cerium cobalt hydride (CeCoH5) (space group Immm, #71) was studied in ML-r2SCAN, where its reflectance (550 nm) equals 29.6 %.
Within ML-r2SCAN, Co10Ag2MoIr2 (space group P4/mmm) is found to have a reflectance (550 nm) of 63.4 %.
Within ML-r2SCAN, Ta4Al6ZnIn4Cu (space group R-3m) is found to have a reflectance (550 nm) of 52.6 %.
copper zinc gallium selenide (Cu2ZnGaSe4) (space group I-42m, #121) was studied in ML-r2SCAN, where its reflectance (550 nm) equals 16.7 %.
Within ML-r2SCAN, FeMoSi2 (space group P4/mmm, #123) is found to have a reflectance (550 nm) of 48.7 %.
Rh5RuGa4 (space group P4/mmm) was studied in ML-r2SCAN, where its reflectance (550 nm) equals 55.2 %.
intermetallic Fe4TiCu5 (space group P4/mmm, #123) was studied in ML-r2SCAN, where its reflectance (550 nm) equals 54.4 %.
Ag2Ir5SnB2 (space group P4/mbm) was studied in ML-r2SCAN, where its reflectance (550 nm) equals 47.4 %.